Approximate values: calculated results with some random noise added.

Result for 1L-SrFI/1L-GaS (remark: this method failed a lab check: barrier for holes), approximate r2SCAN+rVV10 with HSE06 band edges level, valence band offset (bottom layer relative to the top layer): about 0.39 eV.
System: the S–vacancy pair moving on the O sublattice in bixbyite yttrium oxide (net charge 0) (remark: At the highest saddle the closed shell isn't the lowest electronic state); functional: approximate r2SCAN; migration barrier for 3D percolation: about 2.8 eV.
Modelling a pair made of B on the Mg site and Ga on the Mg site in B1 magnesium oxide with approximate HSE06, one finds that the metastable (−/0) thermodynamic transition level above the valence band edge is 6.3 eV.
Evaluating the pairing energy (p-type limit, E_F = E_v, > 0 is attractive) for Zn on Al's site next to interstitial Cu in alpha-Al2O3 (R-3c) (remark: Zn_Al–Cu_i(+2) can rearrange into a lower defect; Zn_Al–Cu_i can rearrange into a lower defect) with approximate HSE06 gives -0.43 eV.
System: a pair made of Hf on the Al site and Mg on the Al site in wurtzite aluminum nitride (P63mc); functional: approximate HSE06; (0/+) thermodynamic transition level above the valence band edge: 0.46 eV.
For the valence band offset (film relative to the substrate) of the CaTe(100) [Fm-3m]/ZrO2(001) [P42/nmc] heterojunction, approximate r2SCAN+rVV10 with HSE06 band edges yields about 4.16 eV.
